| compound | symmetry | method | low-frequency dielectric constant |
|---|---|---|---|
| BaMn3(P2S7)2 | R-3m | ML-r2SCAN+U and HSE06 | 9.3 |